Estimated by a model fitted to DFT

Crystal  Symmetry  System  Theory  Remark  Result
ZnGaInO4  P2/m  (P_O + Al_Zn) complex, chemically ordered alloy  estimated HSE06 hybrid DFT  -  binding energy (positive if they attract) (Al_Zn(+1) + P_O(+1) → Al_Zn–P_O(+2)) -0.3 eV
C  Fd-3m  (Fe_i + Pd_C) complex  ML-HSE06 hybrid DFT  shallow levels aren't counted  transition level above valence band (+1/0) 1.79 eV
polar orthorhombic HfO2  Pca21  (Sc_Hf + N_O) complex  ML-estimated HSE06 hybrid DFT  -  binding energy (positive if they attract) (N_O(-1) + Sc_Hf(-1) → N_O–Sc_Hf(-2)) -0.37 eV
beta-Ga2O3  C2/m  N on O's site next to interstitial Cr  estimated HSE06 hybrid DFT  shallow levels aren't counted  transition level above valence band (+2/+1) 1.95 eV
wurtzite GaN  -  (Be_Ga + Ba_Ga) complex  estimated HSE06 hybrid DFT  -  binding energy (positive if they attract) (Ba_Ga(+1) + Be_Ga(0) → Ba_Ga–Be_Ga(+1)) 1.5 eV
bixbyite Y2O3  -  (P_O + Hf_Y) complex  ML-predicted HSE06 hybrid DFT  shallow levels aren't counted  transition level above valence band (+6/+4) 1.58 eV
diamond cubic Si  Fd-3m  interstitial vanadium (V, which isn't a vacancy) next to interstitial vanadium (V, which isn't a vacancy)  estimated HSE06 hybrid DFT  shallow levels aren't counted  transition level above valence band (+1/0) 0.73 eV
wurtzite ZnO  P63mc  (F_i + F_O) complex  surrogate HSE06 hybrid DFT  -  binding energy (positive if they attract) (Fermi level at the valence band's top) 0.21 eV
monoclinic ZrO2  -  (Ta_Zr + In_Zr) complex  estimated HSE06 hybrid DFT  shallow levels aren't counted  transition level below conduction band (+2/+1) 4.93 eV
B3 AlAs  -  (H_i + Cl_As) complex  surrogate HSE06 hybrid DFT  shallow levels aren't counted  transition level above valence band (+3/+1) 0.01 eV
θ-Al2O3  C2/m  (Sr_Al + Be_Al) complex  ML-estimated HSE06 hybrid DFT  -  binding energy (positive if they attract) (Be_Al(-1) + Sr_Al(0) → Be_Al–Sr_Al(-1)) 0.94 eV
2H-WSe2  -  (Be_i + Ag_W) complex  estimated HSE06 hybrid DFT  -  binding energy (positive if they attract) (between neutral defects) 2.63 eV
α-quartz SiO2  -  (Sr_Si + F_O) complex  ML-predicted HSE06 hybrid DFT  shallow levels aren't counted  transition level above valence band (+1/0) 1.46 eV
4H-SiC  -  (S_C + N_Si) complex  ML-HSE06 hybrid DFT  shallow levels aren't counted  transition level above valence band (+2/+1) 0.75 eV
zinc-blende Si0.5Ge0.5  -  (Mn_i + B_Si) complex, chemically ordered alloy  estimated HSE06 hybrid DFT  shallow levels aren't counted  transition level above valence band (+1/0) 0.57 eV
zinc-blende ZnSe  F-43m  Ga on Se's site next to Li on Zn's site  ML-HSE06 hybrid DFT  -  binding energy (positive if they attract) (Ga_Se(-1) + Li_Zn(-1) → Ga_Se–Li_Zn(-2)) -0.66 eV
β-Si3N4  P63/m  (Sn_Si + La_Si) complex  ML-estimated HSE06 hybrid DFT  -  binding energy (positive if they attract) (La_Si(-1) + Sn_Si(0) → La_Si–Sn_Si(-1)) -0.04 eV
periclase (MgO)  -  (V_O + Br_O) complex  ML-HSE06 hybrid DFT  shallow levels aren't counted  transition level above valence band (+2/+1) 3.28 eV
hexagonal La2O3  P-3m1  complex of vanadium in an interstitial position and aluminum incorporated on the lanthanum sublattice  estimated HSE06 hybrid DFT  shallow levels aren't counted  transition level above valence band (+2/+1) 3.35 eV
2H-WS2  P63/mmc  (Mo_W + As_W) complex  surrogate HSE06 hybrid DFT  shallow levels aren't counted  transition level above valence band (0/-1) 0.19 eV
sinoite (Si2N2O)  -  (V_N + Mn_Si) complex  ML-estimated HSE06 hybrid DFT  -  binding energy (positive if they attract) (Mn_Si(-1) + v_N(-1) → Mn_Si–v_N(-2)) 1.63 eV
fluorite CaF2  -  (Ta_Ca + Re_Ca) complex  ML-predicted HSE06 hybrid DFT  shallow levels aren't counted  transition level below conduction band (+2/+1) 3.32 eV
ordered Hf0.5Zr0.5O2  Pc  (Ti_Zr + Ga_Hf) complex, chemically ordered alloy  ML-estimated HSE06 hybrid DFT  shallow levels aren't counted  transition level above valence band (-3/-4) 5.56 eV
anatase TiO2  -  (Cl_i + V_O) complex  ML-predicted HSE06 hybrid DFT  -  binding energy (positive if they attract) (between neutral defects) 1.31 eV
wurtzite BeO  P63mc  interstitial Cr next to interstitial O  ML-predicted HSE06 hybrid DFT  shallow levels aren't counted  transition level below conduction band (+3/+2) 8.18 eV
rutile SnO2  -  (V_Sn + Sr_Sn) complex  ML-estimated HSE06 hybrid DFT  -  binding energy (positive if they attract) (between neutral defects) 3.02 eV
cubic In2O3  -  (Mg_In + Cu_In) complex  ML-HSE06 hybrid DFT  -  binding energy (positive if they attract) (Cu_In(0) + Mg_In(-1) → Cu_In–Mg_In(-1)) 0.4 eV
cubic CeO2  -  (Co_i + F_O) complex  ML-predicted HSE06 hybrid DFT  -  binding energy (positive if they attract) (F_O(+1) + Co_i(+1) → F_O–Co_i(+2)) 0.06 eV
2H-MoS2  P63/mmc  Mn on Mo's site next to P on Mo's site  surrogate HSE06 hybrid DFT  shallow levels aren't counted  transition level above valence band (-1/-2) 1.3 eV
ZnS  F-43m  sulfur-vacancy-assisted migration of sulfur-site selenium, zinc-blende, charge state 0  estimated r2SCAN meta-GGA  -  migration barrier 2.68 eV
zinc-blende GaP  F-43m  Na on Ga's site next to interstitial Fe  ML-predicted HSE06 hybrid DFT  -  binding energy (positive if they attract) (Fermi level at the conduction band's bottom) 0.33 eV
wurtzite AlN  P63mc  (Cl_i + W_Al) complex  surrogate HSE06 hybrid DFT  shallow levels aren't counted  transition level above valence band (+1/0) 3.13 eV